Formula & Symmetry & Case & Method & Remark & Result \\
\hline
cubic Ca2NiSO6 & Fm-3m, no. 225 & paired Ni-on-S and S-on-Ni antisites, charge: 0 & ML-r2SCAN+U & - & energy cost of swapping two nearby atoms 3.1 eV \\
hexagonal Mg & P6/mmm, no. 191 & dilute Ru impurity & ML-r²SCAN & - & ΔH_sol (elemental solute reference) 0.1 eV \\
tetragonal Ra2PtO4 & I4/mmm, no. 139 & - & ML-evGW0 & - & predicted E_gap 1.1 eV \\
Y3Lu3Cr2Te6O6 & Pnnn & - & ML-r²SCAN & - & predicted E_gap 0.2 eV \\
CaMgRh2O5 & P2/m & - & ML-r²SCAN & - & formation enthalpy -1.9 eV per atom \\
orthorhombic Sr3Y3Ga7O18 & Aea2, no. 41 & - & ML-r2SCAN+rVV10 & - & formation enthalpy -2.8 eV per atom \\
YCuS2(100) with a ZrS3(001) overlayer & - & - & ML-r2SCAN+rVV10 & this method failed a lab check & separation work 0.3 J m-2 \\
ZnCo4Al & C2/m & (11-2) surface & ML-r²SCAN & - & workfunction 4.8 eV \\
orthorhombic ScLuO3 & Imma, no. 74 & - & ML-r²SCAN & without LO-TO splitting & ω_max(Γ) 693 1/cm \\
rhombohedral MgAlPS & R3m, no. 160 & - & ML-r²SCAN & without LO-TO splitting & ω_max(Γ) 442 1/cm \\
luzonite-type In0.25Ga0.75N & - & hydrogen interstitial & ML-DD-RSH-CAM & further charges may be stable & (+/0) thermodynamic transition level above the valence band edge 2.4 eV \\
(140)-oriented orthorhombic CaFeScO4 surface & Pnma, no. 62 & - & ML-r2SCAN+U & - & ionisation energy 5.2 eV \\
(11-20)-oriented rhombohedral ordered Sr0.5Ca0.5Al3P2 surface & R-3m, no. 166 & - & ML-r²SCAN & - & surface formation energy 0.8 J m-2 \\
Ca3Pd2Ga2 & Pbcm & - & ML-GGA-PBEsol & - & modulus of rigidity (G) 27 GPa \\
orthorhombic Na2VO(Co2O7) & Imm2, no. 44 & (121) surface plane, from the bulk band edges & ML-r2SCAN+U & - & ionisation energy 6.5 eV \\
NiZr electrode on a-HfO2 & - & - & ML-r²SCAN & a learned potential made the glass; this method failed a lab check & effective work function 3.6 eV \\